Compound & Functional & Remark & Electron barrier from the first layer into the second [eV] \\
\hline
ZnS1−xTex (x = 0.6875)/ZnS1−xTex (x = 0.4375) heterojunction grown on InSb(110) & ML-HSE06 + spin-orbit coupling & this method failed a lab check & -0.12 \\